formula  space group  system  theory  remark  result
amorphous As23Sb10Ge67  -  -  ML-r²SCAN with HSE06's shift  a learned potential made the glass; this method failed a lab check  predicted Eg (Tauc) 0.4 eV
Ba0.5Pb0.5SnO3/LaAl0.5Y0.5O3 on BiScO3(001)  -  -  an ML model of a dielectric-dependent hybrid + spin-orbit coupling  this method failed a lab check  band offset CBM(LaAl₀.₅Y₀.₅O₃) − CBM(Ba₀.₅Pb₀.₅SnO₃) 3.4 eV
MnVAs₂O₈F₂  P4mm, #99  -  ML-r²SCAN+U and HSE06  -  εs 12
Pm-3m SrTiO3(100) on R-3m CsICl2(11-20)  -  -  ML-r²SCAN+rVV10 with HSE06 band edges  -  band offset VBM(SrTiO₃) − VBM(CsICl₂) 0.2 eV
GaCd₃SbSe₂S  Pmm2, #25  -  ML-GW (G0W0@r²SCAN)  -  predicted band gap 1.0 eV
Sb  R-3m  dilute Zn solute  ML-r²SCAN+rVV10  -  heat of solution with respect to the pure elemental solute 0.6 eV
MnCu  R-3m  (0001) surface  ML-r2SCAN  -  surface energy per unit area 1.7 J/m2
Ge2H6K3O8As  P-1  -  ML-HSE06  -  predicted band gap 5.6 eV
NbLi₃O₃  Pmn2₁, #31  -  ML-r2SCAN  -  G 71 GPa
SrCu2SiSnO7  P3m1  -  ML-HSE06  -  ε∞ 3.4
amorphous Si50La44Y6 oxide  -  -  an ML model of a learned potential  -  ρ 4.5 g/cc
WIr contact on AlSb (001)  -  -  ML-r²SCAN with HSE06 band edges  this method failed a lab check  Schottky barrier to the conduction band 1.0 eV
amorphous Zn53W31P16 oxide  -  -  ML-r²SCAN+rVV10  a learned potential made the glass  E-modulus 53 GPa
L10 MnPt (110) on cubic InP (100)  -  -  ML-r²SCAN+rVV10  this method failed a lab check  ideal work of separation 2.4 J/m2
Au₇Cu₅Y  Pm-3n, #223  -  ML-r2SCAN  -  plasma energy 4.7 eV
AlBeGeN₃  P4mm, #99  -  ML-HSE06  -  predicted band gap 4.2 eV
Nb3VTe2C2  P3m1  -  ML-r2SCAN  -  bulk modulus B0 155 GPa
CaMg(AsO4)F  C2/c  -  ML-r2SCAN  -  εs 11
AgMg (110) coating on V-terminated V₃Si (001)  -  -  ML-r²SCAN+rVV10  this method failed a lab check  ideal work of separation 2.5 J/m2
interface of PbZr₀.₇₅Ti₀.₂₅O₃ with Ba₀.₅Pb₀.₅TiO₃ on KTaO₃(001)  -  -  an ML model of a dielectric-dependent hybrid + spin-orbit coupling  this method failed a lab check  band offset VBM(PbZr₀.₇₅Ti₀.₂₅O₃) − VBM(Ba₀.₅Pb₀.₅TiO₃) 0.1 eV
Ta₃NaO₈  C2/c, #15  -  ML-r2SCAN  without LO-TO splitting  highest Γ-point phonon frequency 932 cm⁻¹
Ca3Bi2Se6  R-3m  (0001) surface, from the bulk band edges  ML-r2SCAN  -  valence band maximum below the vacuum level 5.9 eV
I41/amd TiO2(112) on C2/m CoGe(001)  -  -  ML-r²SCAN+rVV10  this method failed a lab check  ideal work of separation 1.4 J/m2
BiNdSe₃  I4₁cd, #110  Bi on the Nd site, optimal growth conditions for forming the defect  ML-r²SCAN+rVV10 with HSE06 band edges  further charges may be stable  defect formation energy E^f for a mid-gap Fermi level 0.1 eV
Al₂Zr₂CaN₆O₁₁  P-1, #2  -  ML-r²SCAN+rVV10  -  predicted band gap 3.0 eV
MnCaO₂Br  C2/m, #12  -  ML-r²SCAN+U  -  predicted band gap 1.6 eV
Co₃ErP₂ (010)  Pmmn, #59  -  ML-r2SCAN  -  work function φ 3.9 eV
Ca₃Sr₂As₄  P2₁/c, #14  -  ML-r²SCAN+rVV10  -  bulk modulus B0 49 GPa
Al₂O₃ with a BaBi overlayer  -  -  ML-r2SCAN  a learned potential made the glass  work per unit area to separate the interface without relaxation 1.4 J/m2
bismuth orthophosphate  C2/c, #15  -  ML-r²SCAN+rVV10  -  G 47 GPa
Ag₂CaP₃ (11-24)  P6/mmm, #191  -  ML-r2SCAN  -  work function φ 4.4 eV
Au2MgPd2  P4/mbm  (100) surface  ML-r2SCAN  -  work function φ 4.6 eV